tetragonal Nb-V-Pt compound NbVPt2 (P4/mmm, no. 123) by ML-DFT (r2SCAN) => largest sphere-integrated spin magnetisation 1.32 μB
tetragonal Sr3UN4 (strontium uranium nitride) (I4/mmm, no. 139) by ML-DFT (r2SCAN) => largest sphere-integrated spin magnetisation 0.77 μB
La2Fe15Ge6 (P2) by ML-DFT (r2SCAN) => largest sphere-integrated spin magnetisation 2.92 μB
orthorhombic Pb2Mn2O5 (lead manganese oxide) (Pnma, no. 62) by ML-r2SCAN+U => largest sphere-integrated spin magnetisation 3.44 μB